Approximate values: calculated results with some random noise added.

The diffusion activation energy obtained with approximate r²SCAN for Va_Ni-mediated Re_Ni diffusion in nickel is 3.1 eV.
System: a bilayer with MoSe2 on top of In2Se3-down; functional: approximate r2SCAN+rVV10 with HSE06 band edges; conduction band offset E_c(top layer) − E_c(bottom layer): about 0.15 eV.
The binding energy of the complex (neutral pair from neutral constituents, energy cost of separating the pair) obtained with approximate HSE06 for the (C_O + Si_Al) complex in α-aluminium oxide (R-3c, no. 167) is about 4.89 eV.
Using approximate HSE06 (VASP, unrelaxed, k points: 2), we find that the dopant segregation energy referenced to the bulk for the amorphous Ti0.62(Si,Ge)0.38 contact to Si0.5Ge0.5 with Ge replaced by P at film site 4 (neighbouring atoms 4 Ti, 1 Ge and 2 Si, sample 1) is -1.3 eV.
Within approximate r2SCAN+rVV10 with HSE06 band edges, the valence band offset E_v(bottom layer) − E_v(top layer) for a bilayer with MoSi2N4 on top of MoxW1−xTe2 (x = 0.25) (remark: this method failed a lab check: barrier for holes) comes to about 1.36 eV.
Here the migration barrier in all three dimensions for B migration by the interstitial mechanism in ZnS (F-43m, zinc-blende, charge -1) is given by approximate r²SCAN as 0.48 eV.
